Estimated by a model fitted to DFT

We ran surrogate r²SCAN+rVV10 on Al-terminated V$_2$AlC (0001) (211 MAX structure) with a Pb (111) overlayer (remark: this method has passed no lab check, and failed one on pairs that react) and found that its work of separation is 1.39 J/m².

When Cmcm Pd$_3$S (111) grown on Fm-3m Ni (111) is calculated with surrogate r²SCAN+rVV10, the work of separation is 3.1 J/m².

We ran surrogate r²SCAN+rVV10 on R32 Ni$_3$Se$_2$ (10-11) grown on Pnnm RuSb$_2$ (101) (remark: this method failed a lab check: work of separation) and found that its work of separation is 1.23 J/m².

When TiAl-terminated Ti$_3$AlN (001) (antiperovskite structure) with a Hf (0001) overlayer is calculated with surrogate r²SCAN+rVV10 (remark: this method has passed no lab check, and failed one on pairs that react), the work of separation is 3.55 J/m².

When Pmc2$_1$ AlGaN$_2$ (100) [wurtzite (11-20)] grown on Cmc2$_1$ Ge$_2$ON$_2$ (110) is calculated with surrogate r²SCAN+rVV10, the work of separation is 3.35 J/m².

When Im-3m Nb(110) on Pm-3m SmRh(110) is calculated with surrogate r²SCAN+rVV10, the work of separation is 3.38 J/m².

We ran surrogate r²SCAN+rVV10 on P4$_2$/m PdS (100) grown on Fm-3m KBr (100) and found that its work of separation is 0.42 J/m².

We ran surrogate r²SCAN+rVV10 on Nb-terminated Nb$_2$AlC (0001) (211 MAX structure) with a Fe (110) overlayer (remark: this method has passed no lab check, and failed one on pairs that react) and found that its work of separation is 5.1 J/m².

We ran surrogate r²SCAN+rVV10 on P6$_3$/mmc WSe$_2$ (0001) grown on P4/nmm CaHBr (001) and found that its work of separation is 0.23 J/m².

When Pm-3m TiTc (110) grown on P6$_3$/mmc Co (0001) is calculated with surrogate r²SCAN+rVV10, the work of separation is 4.89 J/m².

We ran surrogate r²SCAN+rVV10 on Fddd RuGa$_2$ (111) grown on R-3m Ba$_3$As$_2$O$_8$ (01-12) and found that its work of separation is 0.85 J/m².

We ran surrogate r²SCAN+rVV10 on Cmcm HfSi$_2$ (010) grown on P4$_2$/m PdS (101) (remark: this method failed a lab check: work of separation) and found that its work of separation is 2.65 J/m².